Surrogate-model predictions for possibly hypothetical materials

P63/mmc Tm(10-10) on R-3m KHoS2(10-14) by ML-r²SCAN+rVV10 with HSE06 band edges (remark: this method failed a lab check; 4f levels left out) => electron Schottky barrier 0.28 eV
NiFrNa3IO6 in C2, no. 5 by ML-r²SCAN+U => electron effective mass 4.1 m_e
junction between HgCdS (37.5% Hg) and In0.3125Al0.4375Ga0.25As, (001) orientation, at the in-plane lattice constant of InP by ML-HSE06 with spin–orbit coupling (remark: this method failed a lab check) => valence band offset of the first layer with respect to the second layer -0.84 eV
largely disordered ZnSr on top of Al2O3, interfacial oxygen 2 nm⁻² by ML-DFT (r2SCAN) (remark: a learned potential made the glass; this method failed a lab check) => gate electrode EWF 3.18 eV
Au3Ir8(100) surface in C2/m, no. 12 by ML-DFT (r2SCAN) => surface energy 1.32 J m-2
film of Y5Ge3(10-10) [P6_3/mcm] on AlInP2(100) [P-4m2] [zincblende (110)] by ML-r²SCAN+rVV10 (remark: this method failed a lab check) => separation work 2.18 J m-2
Ga4Pt3AuCa2 in P-4m2, no. 115 by ML-DFT (r2SCAN) => plasma energy ħω_p 4.85 eV
crystalline IrZn on amorphous ZrO2 by ML-DFT (r2SCAN) (remark: a learned potential made the glass; this method failed a lab check) => gate electrode EWF 4.48 eV
magnesium thioaluminate (MgAl2S4) in R-3m, no. 166, La_Mg defect, growth conditions giving the lowest defect formation energy by ML-r²SCAN+rVV10 with HSE06 band edges (remark: further charges may be stable) => formation energy (EF = Eg/2) 0.80 eV
BaTa2Si4O14 in Cmm2 by ML-DFT (r2SCAN) => effective mass of holes 3.9 m_e
Ga2Si10B3H10C20N30 in P-1 by ML-r²SCAN+rVV10 => effective mass of holes 6.6 m_e
AgGa2AsSe2 in I-4m2, Ga on Ag's site by ML-r²SCAN+rVV10 with HSE06 band edges (remark: further charges may be stable) => (0/1+) thermodynamic transition level above the valence band edge 0.87 eV
AlCu2Ti2 in P4_2/mnm, no. 136 by ML-DFT (r2SCAN) => bulk modulus B 140 GPa
AcScO3 in Imma by ML-hybrid DFT (HSE06) => ε_inf 4.26
amorphous As19Sb5S68Ge8 by ML-r²SCAN with HSE06's shift (remark: a learned potential made the glass; this method failed a lab check) => predicted Tauc optical gap 2.16 eV
amorphous Sr0.47Si0.45Al0.08Ox by ML-hybrid DFT (HSE06) (remark: a learned potential made the glass) => predicted Eg including tail states 5.28 eV
Ni2Hf3Si4(100) surface in C2/m, no. 12 by ML-DFT (r2SCAN) => E_ads(H) from r2SCAN -0.64 eV
Cmcm HfSi2(001) on R-3m RbNdS2(10-14) by ML-r²SCAN+rVV10 with HSE06 band edges (remark: this method failed a lab check; 4f levels left out) => electron Schottky barrier 0.89 eV
YAl3(BO3)4 in R32 by ML-hybrid DFT (HSE06) => ε_inf 2.99
Pt3Np in P6_3/mmc, no. 194 by ML-DFT (r2SCAN) => enthalpy of formation -0.89 eV/atom
monolayer MoSe2 contacted by Mg(10-10) by ML-r²SCAN+rVV10 with HSE06 band edges (remark: this method failed a lab check) => electron Schottky barrier 0.50 eV
film of PtSn(10-10) [P6_3/mmc] on BaTiO3(11-20) [R3m] by ML-r²SCAN+rVV10 (remark: this method failed a lab check) => separation work 0.80 J m-2
RbKPb2Sb2 in P3m1 by ML-hybrid DFT (HSE06) => predicted VBM–CBM gap 0.56 eV
junction between Ge and AlAsSb (87.5% Sb), (110) orientation, at the in-plane lattice constant of Ge by ML-HSE06 with spin–orbit coupling (remark: this method failed a lab check) => valence band offset of the first layer with respect to the second layer 0.03 eV
Au15In3Ca4Sr8 in P4/mmm, no. 123 by ML-DFT (r2SCAN) => G-modulus 18.9 GPa
ScPd2 in Fd-3m by ML-DFT (r2SCAN) => plasma energy ħω_p 3.81 eV
amorphous silicon scandium oxynitride (Si0.71Sc0.29O1.087N0.512) by ML-DFT (r2SCAN) (remark: a learned potential made the glass) => formation energy per atom -2.46 eV/atom
TiUNa2N4 in P2/m, no. 10 by ML-DFT (r2SCAN) => electron effective mass 1.93 m_e
Co20AlB14 in Fm-3m, B and Co on each other's sites, charge: 0 by ML-DFT (r2SCAN) => antisite pair formation energy (nearby sites) 3.08 eV
monolayer GeSe contacted by In(101) by ML-r²SCAN+rVV10 => unrelaxed separation energy per unit area 0.54 J m-2
MnSr4S5 in I-4, no. 82 by ML-r²SCAN+rVV10, with HSE06's ε∞ => static εr 8.8
amorphous aluminum lanthanum oxynitride (La/(Al+La) = 0.37, N/(N+O) = 0.5) by ML-r²SCAN+rVV10 (remark: a learned potential made the glass) => E-modulus 118 GPa